A fitted model's guesses for materials that may not exist.

ML-r²SCAN run on GaPt₄Ge₃ [#6] finished: resistivity times mean free path along worst axis = 27.3 ×10⁻¹⁶ Ω m²
ML-r²SCAN run on Ca₂YAlP₄Pd₈ [#123] finished: resistivity times mean free path along worst axis = 31.1 ×10⁻¹⁶ Ω m²
ML-r²SCAN run on Y4Ga2TeSe [C2] finished: resistivity times mean free path along worst axis = 53 ×10⁻¹⁶ Ω m²
ML-r²SCAN run on Ni4Te3S [Pmn21] finished: resistivity times mean free path along worst axis = 31.9 ×10⁻¹⁶ Ω m²
ML-r²SCAN run on SrRu₃Ga₆ [#11] finished: resistivity times mean free path along worst axis = 74 ×10⁻¹⁶ Ω m²
ML-r²SCAN run on Be₃Fe₂W [#191] finished: resistivity times mean free path along worst axis = 20.1 ×10⁻¹⁶ Ω m²
ML-r²SCAN run on SnGa₂Ca₂ [#63] finished: resistivity times mean free path along worst axis = 74 ×10⁻¹⁶ Ω m²
ML-r²SCAN run on GaPd₁₂Ca₃ [#123] finished: resistivity times mean free path along worst axis = 18.0 ×10⁻¹⁶ Ω m²
ML-r²SCAN run on Sc3CoGe2 [Pnma] finished: resistivity times mean free path along worst axis = 84 ×10⁻¹⁶ Ω m²
ML-r2SCAN+rVV10 run on IrPdPo₄ [#8] finished: resistivity times mean free path along worst axis = 30.9 ×10⁻¹⁶ Ω m²
ML-r2SCAN+rVV10 run on Y4TiTeS2 [P2/m] finished: resistivity times mean free path along worst axis = 67 ×10⁻¹⁶ Ω m²
ML-r²SCAN run on Mn₉Ti₂Hf [#166] finished: resistivity times mean free path along worst axis = 57 ×10⁻¹⁶ Ω m²